| Compound | Theory | Remark | Interface separation energy [J m-2] |
|---|---|---|---|
| F-43m AlAs(110) on Fm-3m ZrO2(111), fit 2 | ML-r2SCAN+rVV10 | this method failed a lab check | 0.9 |